ML-DFT (r2SCAN) predicts that ZnAgRhCl3F3 [Imma] has a hole mass of 3.14 m_e.
ML-r2SCAN+rVV10 predicts that C23H29O4P [Pmn2_1] has an energy of formation of -0.21 eV/atom.
ML-DFT (r2SCAN) predicts that MgTi4 [Immm] has a predicted band gap of 0.00 eV.
ML-DFT (r2SCAN) predicts that a (061) slab of Zr6NbN8 [Cmmm] has a work function of 2.33 eV.
ML-r2SCAN+rVV10 with HSE06 band edges gives a substitutional As impurity at the Se site in AgGaP2Se6 [P-31c] (remark: further charges may be stable) a transition level above valence band (+1/0) of 0.21 eV.
ML-DFT (r2SCAN) predicts that a (0001) slab of NaAcTe2 [R-3m] has a surface energy of 0.28 J/m2.
ML-r2SCAN with HSE06 band edges gives a ScIr/gallium phosphide (110) Schottky contact (remark: this method failed a lab check) an electron barrier of 1.01 eV.
ML-DFT (r2SCAN) gives NaBe4P3 [P4/mmm] (remark: without LO-TO splitting) a top optical phonon of 621 cm-1.